ML estimates for real and hypothetical materials

Crystal  Space group  Method  Result
Mg2MnRu  P4/mmm  ML-r2SCAN meta-GGA  ħω_p 4.03 eV
SrCaGa2N2  P4mm  ML-r2SCAN meta-GGA  ħω_p 3.80 eV
Y7Ga16Bi  P6/mmm  ML-r2SCAN meta-GGA  ħω_p 3.44 eV
LiSr2Cu2  Fm-3m  ML-r2SCAN meta-GGA  ħω_p 4.04 eV
V2Fe3  C2/m  ML-r²SCAN, from the Fermi surface  average Drude plasma frequency 3.70 eV
Ti5Sn2  C2/m  ML-r2SCAN meta-GGA  ħω_p 1.56 eV
Sc2Ir5Si2B  P4/mbm  ML-r2SCAN meta-GGA  ħω_p 3.90 eV
NdIrCo  Pnma  ML-r2SCAN meta-GGA  ħω_p 2.13 eV